- Ba2AlNbO6 (Fm-3m), O vacancy (v_{O}) diffusion, ion charge: -2, path: the easiest: ML-r2SCAN on a learned potential's paths migration barrier Em 1.0 eV